{"compound": "iridium(111)/1L-α-In2Se3 (octahedral indium down) junction", "method": "ML-r²SCAN+rVV10", "ideal work of separation (unrelaxed) [J/m²]": 1.6}
{"compound": "monolayer BiOI on NbSe2", "method": "ML-r²SCAN+rVV10", "ideal work of separation (unrelaxed) [J/m²]": 0.2}
{"compound": "rhenium(0001)/1L-WSi2N4 junction", "method": "ML-r²SCAN+rVV10", "ideal work of separation (unrelaxed) [J/m²]": 0.5}
{"compound": "monolayer Bi2Se3 on NbC(100)", "method": "ML-r²SCAN+rVV10", "ideal work of separation (unrelaxed) [J/m²]": 0.7}
{"compound": "monolayer WSSe (S side down) on Sb(01-12)", "method": "ML-r²SCAN+rVV10", "ideal work of separation (unrelaxed) [J/m²]": 0.3}
{"compound": "rhodium ditelluride/1L-GaSe junction", "method": "ML-r²SCAN+rVV10", "ideal work of separation (unrelaxed) [J/m²]": 0.3}
{"compound": "monolayer h-BN on Ag(110)", "method": "ML-r²SCAN+rVV10", "ideal work of separation (unrelaxed) [J/m²]": 0.4}
{"compound": "monolayer GeSe on As(01-12)", "method": "ML-r²SCAN+rVV10", "ideal work of separation (unrelaxed) [J/m²]": 0.4}